ML-r²SCAN+rVV10 with HSE06 band edges gives litharge-type PbO (001) covered by K (110) an electron barrier of -0.06 eV.

ML-r²SCAN+rVV10 with HSE06 band edges predicts that baryte-type BaSO₄ (001) covered by Hf (0001) has an electron barrier of 2.82 eV.

ML-r²SCAN+rVV10 with HSE06 band edges gives wolframite-type MgWO₄ (1̄11) covered by Hf (0001) an electron barrier of 0.64 eV.

ML-r²SCAN+rVV10 with HSE06 band edges gives fluorite-type SrF₂ (111) covered by Ce (001) an electron barrier of 1.79 eV.